Provenance: each value below was estimated by a machine-learned model emulating the named method, and none was calculated or measured. Some random noise has been added.

For reference, the estimated HSE06 hybrid DFT neutral-state binding energy for the first-neighbour pair formed by the chromium adatom and sodium occupying one Mo site in 1L MoS2 is 6.75 eV.
In this work, the binding energy (positive if they attract) (between neutral defects) for the Co–B complex (Co(Ga)–Bᵢ) in InGaZnO₄ (P2/m, ordered alloy) at the estimated HSE06 hybrid DFT level is 1.7 eV.
In the estimated HSE06 hybrid DFT description of interstitial Al next to interstitial Ni in diamond cubic Si (Fd-3m), the Eb (energy cost of separating the pair) for neutral pair from neutral constituents is 1.1 eV.
Estimated HSE06 hybrid DFT predicts the complex binding energy (energy released on pairing) for neutral defects for an iron–tantalum defect pair (Fe(Ti)–Ta(Ti)) in rutile titania to be 2.8 eV.
In this work, the separation energy per unit area (after relaxation, impurity kept on the side that minimizes the energy) for Pd(111) in contact with Zr-terminated ZrB2(0001) across an interface containing 9.9e14 atoms/cm² of nitrogen (remark: this method has passed no lab check, and failed one on pairs that react) at the estimated r²SCAN+rVV10 level is about 2.6 J/m2.
The estimated HSE06 hybrid DFT result for the E_bind (energy released on pairing) for neutral pair from neutral constituents of a pair made of Sb-site Te and Ga-site C in GaSb-I is 0.07 eV.
For the a-Zr0.9Al0.1O1.95/Si(100) heterointerface hosting the arsenic-on-Si substitution (remark: an idealized interface; a learned potential made the glass), estimated r2SCAN meta-GGA gives the best-site segregation energy as -0.3 eV.
